{"formula": "Al2TiTh(131) slab", "sg": "Cmcm", "xc": "ML-r2SCAN", "γ_surf [J/m²]": 1.50}
{"formula": "ZnSb4", "sg": "C2/m", "xc": "ML-r2SCAN+rVV10", "plasma frequency [eV]": 5.39}
{"formula": "Zn2CdMg2S5(010) slab", "sg": "Imm2", "xc": "ML-r2SCAN+rVV10", "ionisation energy [eV]": 6.56}
{"formula": "In2TeO6 (indium tellurate)", "sg": "P321", "xc": "ML-DD-RSH-CAM with spin-orbit coupling", "estimated band gap Eg [eV]": 4.45}
{"formula": "LaAl0.25Sc0.75O3/K0.5Ag0.5NbO3 on Sr0.5Pb0.5HfO3(001)", "xc": "an ML model of a dielectric-dependent hybrid+SOC", "remark": "this method failed a lab check", "valence band lineup (first layer measured from the second layer) [eV]": -0.46}
{"formula": "La0.5Y0.5Al0.25Sc0.75O3/KTa0.75Nb0.25O3 heterojunction grown on SrHfO3(001)", "xc": "an ML model of a dielectric-dependent hybrid+SOC", "remark": "this method failed a lab check", "valence band lineup (first layer measured from the second layer) [eV]": -0.18}
{"formula": "Si10Hg7O6", "sg": "P-6m2", "xc": "ML-r2SCAN", "ΔHf [eV atom⁻¹]": -1.21}
{"formula": "body-centered cubic aluminum", "case": "dilute solid solution of magnesium", "xc": "ML-r2SCAN", "impurity solution energy relative to its pure element [eV]": 0.29}
{"formula": "glassy Ge0.59Y0.32Al0.09Ox", "xc": "ML-r2SCAN", "remark": "a learned potential made the glass", "estimated electronic gap counting tail states [eV]": 3.84}
{"formula": "HfMo2O8 (hafnium molybdate)", "sg": "P-31c", "case": "F substitutional on O, growth conditions most conducive to defect formation", "xc": "ML-r2SCAN+rVV10 with HSE06 band edges", "remark": "further charges may be stable", "E_form (EF at midgap) [eV]": -0.16}
{"formula": "amorphous In89Ag11 oxide", "xc": "ML-r2SCAN", "remark": "a learned potential made the glass", "zero-frequency dielectric constant": 16.4}
{"formula": "glassy Ge–Sb–Se–S (15 at.% Ge, 46 at.% Sb, 9 at.% Se and 30 at.% S)", "xc": "ML-HSE06", "remark": "a learned potential made the glass", "estimated band gap Eg excluding band-tail states [eV]": 1.55}
{"formula": "InP (110) with a hexagonal Si3N4 (0001) overlayer", "xc": "ML-r2SCAN+rVV10", "remark": "this method failed a lab check", "work of separation per unit area [J/m²]": 1.58}
{"formula": "SnRb5N3", "sg": "P21/c", "xc": "ML-r2SCAN+rVV10", "bulk modulus B0 [GPa]": 27.3}
{"formula": "glassy La0.58Si0.29Al0.13Ox", "xc": "an ML model of a learned potential", "ρ [g/cm³]": 4.96}
{"formula": "AlMn3LaN4(101) slab", "sg": "P21/c", "xc": "ML-r2SCAN", "γ_surf [J/m²]": 1.35}
{"formula": "Ba4Ni3Se9", "sg": "P321", "xc": "ML-r2SCAN+U", "estimated band gap Eg [eV]": 0.60}
{"formula": "Al2CuPtY", "sg": "I-4m2", "xc": "ML-r2SCAN", "bulk modulus B0 [GPa]": 116}
{"formula": "Re2O7", "sg": "Cmc21", "xc": "ML-HSE06", "optical permittivity ε_opt": 3.58}
{"formula": "Al2MoO6", "sg": "P42/mnm", "case": "neutral O vacancy, O-rich", "xc": "ML-r2SCAN", "formation energy [eV]": 3.61}
{"formula": "Tc2WCr(001) slab", "sg": "Pm", "xc": "ML-r2SCAN", "γ_surf [J/m²]": 2.70}
{"formula": "MgHg(SeO4)2", "sg": "C2/m", "xc": "ML-r2SCAN", "estimated band gap Eg [eV]": 2.60}
{"formula": "Mo3NdCs3O12", "sg": "Pnma", "xc": "ML-r2SCAN", "bulk modulus B0 [GPa]": 25.4}
{"formula": "GeAsPO4(0001) slab", "sg": "R-3m", "case": "from the bulk band edges", "xc": "ML-r2SCAN+rVV10", "ionisation energy [eV]": 5.96}
{"formula": "Ir6ThY6(103) slab", "sg": "P4mm", "xc": "ML-RPBE", "ΔE_C (RPBE) [eV]": 1.73}
{"formula": "BiBaO2Cl", "sg": "Pmc21", "xc": "ML-r2SCAN", "optical permittivity ε_opt": 3.91}
{"formula": "C30H32N6O2", "sg": "P-1", "xc": "ML-r2SCAN+rVV10", "ΔHf [eV atom⁻¹]": -0.07}
{"formula": "GaOF", "sg": "P21/c", "xc": "ML-r2SCAN", "CBM effective mass [mₑ]": 0.37}
{"formula": "RaMn2O3", "sg": "Immm", "case": "(112) surface, from the bulk band edges", "xc": "ML-r2SCAN+U", "ionisation energy [eV]": 3.43}
{"formula": "Sb (0001)–BiOCl (001) interface", "xc": "ML-r2SCAN+rVV10 with HSE06 band edges", "electron Schottky barrier [eV]": 0.09}
{"formula": "Ba3W2O9 (11-23) with a BaSnO3 (110) overlayer", "xc": "ML-r2SCAN+rVV10", "remark": "this method failed a lab check", "work of separation per unit area [J/m²]": 1.29}
{"formula": "MgPt6In", "sg": "P4/mmm", "xc": "ML-r2SCAN", "plasma frequency [eV]": 5.39}